Within ML-DFT-r2SCAN, ScSnZr (space group P6₃/mmc, no. 194) is found to have a heat of formation of -0.58 eV atom⁻¹.

AlCo₃Nb₂Zr₂ (space group Amm2, no. 38) was studied in ML-DFT-r2SCAN, where its heat of formation equals -0.22 eV atom⁻¹.

MnScY₃ (space group Cmcm, no. 63) was studied in ML-DFT-r2SCAN, where its heat of formation equals 0.04 eV atom⁻¹.

Ba₇Fe₄O₂₁PuSc₃ (space group P2₁/c, no. 14) was studied in ML-r²SCAN+U, where its heat of formation equals -2.90 eV atom⁻¹.

LiSe₄Y₃ (space group I4/mmm, no. 139) was studied in ML-DFT-r2SCAN, where its heat of formation equals -2.01 eV atom⁻¹.

Rb7Na8LiGa16O32 (space group Pm) was studied in ML-DFT-r2SCAN, where its heat of formation equals -2.01 eV atom⁻¹.

Within ML-DFT-HSE06, Ag₈O₁₆PdZn₇ (space group C2/m, no. 12) is found to have a heat of formation of -0.72 eV atom⁻¹.

Within ML-r²SCAN+rVV10, ordered GeTe₀.₇₅S₀.₂₅ (space group Pmn2₁, no. 31) is found to have a heat of formation of -0.05 eV atom⁻¹.

MgO₂₂S₆Sb₂W₂ (space group C2/m, no. 12) was studied in ML-r²SCAN+rVV10, where its heat of formation equals -1.52 eV atom⁻¹.

NiZrMoN4 (space group P1) was studied in ML-DFT-r2SCAN, where its heat of formation equals -0.68 eV atom⁻¹.

Within ML-DFT-HSE06, IO₁₂Ti₆ (space group P1, no. 1) is found to have a heat of formation of -2.86 eV atom⁻¹.

Within ML-DFT-r2SCAN, NbCdBiRuO7 (space group P-4m2) is found to have a heat of formation of -1.74 eV atom⁻¹.

C8H24Cl2N2O (space group C2/c) was studied in ML-r²SCAN+rVV10, where its heat of formation equals -0.35 eV atom⁻¹.

Within ML-r²SCAN+U, Np₄O₁₂W (space group C2/m, no. 12) is found to have a heat of formation of -3.15 eV atom⁻¹.

In2NpSbTe4 (space group P2/m) was studied in ML-r²SCAN+rVV10, where its heat of formation equals -0.56 eV atom⁻¹.

Within ML-DFT-r2SCAN, Pd₄Sc₃Y (space group P4/mmm, no. 123) is found to have a heat of formation of -0.89 eV atom⁻¹.

Au₂Cu₅Pd₆V₂Zn₂ (space group Pm, no. 6) was studied in ML-DFT-r2SCAN, where its heat of formation equals -0.23 eV atom⁻¹.

Within ML-HSE06+D3, O₄₀Pd₇Te₁₆Zn (space group P-1, no. 2) is found to have a heat of formation of -0.87 eV atom⁻¹.

Sn3MoF9 (space group Cc) was studied in ML-r²SCAN+U, where its heat of formation equals -2.47 eV atom⁻¹.

Fe₃Ga₇La₂Pd₄Sc (space group Pm, no. 6) was studied in ML-DFT-r2SCAN, where its heat of formation equals -0.55 eV atom⁻¹.

Ba₂N₃U (space group C2/c, no. 15) was studied in ML-DFT-r2SCAN, where its heat of formation equals -1.28 eV atom⁻¹.

Within ML-r²SCAN+rVV10, MoO₄Sr (space group P-1, no. 2) is found to have a heat of formation of -2.76 eV atom⁻¹.

Within ML-r²SCAN+rVV10, Cl₁₄Cs₅Hg₂Tl₂Y (space group P2₁/c, no. 14) is found to have a heat of formation of -1.88 eV atom⁻¹.

Within ML-DFT-r2SCAN, CuNi₃Rh (space group P2₁/m, no. 11) is found to have a heat of formation of 0.05 eV atom⁻¹.